Estimated by a model fitted to DFT

## aluminum nitride (AlN), Mn at the Al position complexed with Mn at the Al position
estimated HSE06 results
remark: shallow levels aren't counted
(0/-1) level's depth below the conduction band minimum: 3.23 eV